Machine-learning estimates, not calculations

1. Cmcm LaRh(010) on I41/amd Sn(100): estimated r2SCAN+rVV10 work of separation 1.7 J/m²
2. tantalum phosphide (001)/vanadium nitride (100) junction: estimated r2SCAN+rVV10 work of separation 3.57 J/m²
3. titanium disilicide (111) (Fddd)/sodium hydride (100) junction: estimated r2SCAN+rVV10 (remark: this method failed a lab check: work of separation) work of separation 0.51 J/m²
4. silver(110)/bismuth oxyselenide (103) junction: estimated r2SCAN+rVV10 (remark: this method failed a lab check: work of separation) work of separation 0.99 J/m²
5. ThRh3(111)/lanthanum dihydride (111) junction: estimated r2SCAN+rVV10 work of separation 2.64 J/m²
6. VRh3(100)/potassium auride oxide (100) junction: estimated r2SCAN+rVV10 (remark: this method failed a lab check: work of separation) work of separation 1.22 J/m²
7. Co2MnSi(111)/Nb3B2(100) junction: estimated r2SCAN+rVV10 work of separation 4.91 J/m²
8. Pm-3m ScPt(110) on P63mc ZnO(11-20): estimated r2SCAN+rVV10 (remark: this method failed a lab check: work of separation) work of separation 3.12 J/m²
9. platinum silicide (101)/tantalum diboride (10-12) junction: estimated r2SCAN+rVV10 work of separation 3.38 J/m²
10. yttrium monosilicide (010)/trigonal lanthanum oxide (01-11) junction: estimated r2SCAN+rVV10 (remark: this method failed a lab check: work of separation) work of separation 1.31 J/m²
11. tantalum diantimonide (001)/divanadium carbide (110) junction: estimated r2SCAN+rVV10 work of separation 4.13 J/m²
12. Pm-3m FeCo(110) on I4/mmm Bi2O2Te(103): estimated r2SCAN+rVV10 (remark: this method failed a lab check: work of separation) work of separation 2.01 J/m²
13. yttrium scandate (100)/ruthenium diantimonide (110) junction: estimated r2SCAN+rVV10 work of separation 0.68 J/m²
14. magnesium(0001)/YbHg(100) junction: estimated r2SCAN+rVV10 work of separation 1.69 J/m²
15. TaNi3(001)/TlAgTe(001) junction: estimated r2SCAN+rVV10 (remark: this method failed a lab check: work of separation) work of separation 2.06 J/m²
16. Cmcm FeAl6(100) on Fm-3m Ir(110): estimated r2SCAN+rVV10 work of separation 5.45 J/m²